Estimates, from a fitted model

# ML-estimated bulk modulus [gigapascals]; ML-estimated formation enthalpy [eV/atom]
V0.672Nb0.168Zr0.22Al0.94, 140 -0.39
Ti6Y2Yb6CuO25, 190 -3.5
SmPr0.95Nd0.05O3, 140 -3.8
LaFe5, 90 0.00
TaAlPt, 200 -0.75
praseodymium dititanate, 170 -3.6
CuMn2, 100 0.01
EuH (Fm-3m, cubic), 29 -0.53
Gd0.97La1.03Ni7, 120 -0.29
YNiGe2, 110 -0.75
HfW, 180 -0.06
Ba1.92Nd0.036Y0.004Ce0.04MgGe2O7, 80 -2.7
Mo2Al2Ru, 210 -0.40
tricobalt phosphide, 200 -0.40
MgO3Re, 180 -2.2
As2C2, 61 0.36